Machine-learning estimates, not calculations

## AlN, nearest-neighbor Hf_{Al}–Mn_{Al} pair
estimated HSE06 results
pairing energy (positive if bound) for Hf_{Al}^1+ + Mn_{Al}^1+ → (Hf_{Al}–Mn_{Al})^2+: -0.36 eV

## diamond (C), nearest-neighbor P_{C}–Be_{i} pair
ML-HSE06 results
pairing energy (positive if bound) for neutral defects: 0.84 eV

## alpha-quartz GeO2 (space group P3121, No. 152), nearest-neighbor Ba_{Ge}–Ga_{Ge} pair
ML-predicted HSE06 results
pairing energy (positive if bound) for Ba_{Ge}^0 + Ga_{Ge}^1- → (Ba_{Ge}–Ga_{Ge})^1-: 1.09 eV

## monoclinic HfO2 (space group P21/c), Si on Hf's site next to interstitial Ni
ML-predicted HSE06 results
pairing energy (positive if bound) for Si_{Hf}^1- + Ni_{i}^0 → (Si_{Hf}–Ni_{i})^1-: 1.34 eV

## rutile SnO2, nearest-neighbor N_{O}–Sc_{Sn} pair
ML-HSE06 results
pairing energy (positive if bound) for N_{O}^0 + Sc_{Sn}^1- → (N_{O}–Sc_{Sn})^1-: -0.11 eV

## 4H-SiC (space group P63mc, No. 186), nearest-neighbor As_{Si}–Li_{i} pair
ML-estimated HSE06 results
pairing energy (positive if bound) for E_F = E_v + E_g/2: -0.39 eV

## GaAs, nearest-neighbor Be_{Ga}–Zr_{Ga} pair
ML-predicted HSE06 results
pairing energy (positive if bound) for Be_{Ga}^1- + Zr_{Ga}^1+ → (Be_{Ga}–Zr_{Ga})^0: 0.31 eV

## θ-Al2O3, nearest-neighbor Mo_{Al}–Fe_{i} pair
surrogate HSE06 results
pairing energy (positive if bound) for neutral defects: 0.77 eV

## InGaZnO4 (space group P2/m, No. 10), nearest-neighbor Ti_{In}–Zn_{O} pair, ordered mixed crystal
ML-predicted HSE06 results
pairing energy (positive if bound) for neutral defects: 1.38 eV

## CuAu-I ordered In0.5Ga0.5As (space group P-4m2, No. 115), nearest-neighbor Ag_{Ga}–Al_{Ga} pair, ordered mixed crystal
ML-estimated HSE06 results
pairing energy (positive if bound) for neutral defects: 0 eV

## α-quartz SiO2 (space group P3221), Ga on Si's site next to Se on O's site
surrogate HSE06 results
pairing energy (positive if bound) for Ga_{Si}^1+ + Se_{O}^2+ → (Ga_{Si}–Se_{O})^3+: 4.37 eV

## baddeleyite (ZrO2), nearest-neighbor W_{Zr}–N_{i} pair
ML-estimated HSE06 results
pairing energy (positive if bound) for E_F = E_v + E_g/2: 1.24 eV

## GaN, nearest-neighbor Cl_{i}–Li_{i} pair
ML-predicted HSE06 results
pairing energy (positive if bound) for neutral defects: 1.55 eV

## β-Si3N4, nearest-neighbor B_{Si}–S_{N} pair
ML-estimated HSE06 results
pairing energy (positive if bound) for B_{Si}^1- + S_{N}^1+ → (B_{Si}–S_{N})^0: 1.85 eV

## rutile TiO2 (space group P42/mnm), N on O's site next to Ni on Ti's site
surrogate HSE06 results
pairing energy (positive if bound) for neutral defects: 1.96 eV

## β-Ga2O3 (space group C2/m, No. 12), nearest-neighbor Fe_{Ga}–Sr_{Ga} pair
ML-predicted HSE06 results
pairing energy (positive if bound) for Fe_{Ga}^0 + Sr_{Ga}^0 → (Fe_{Ga}–Sr_{Ga})^0: 0.52 eV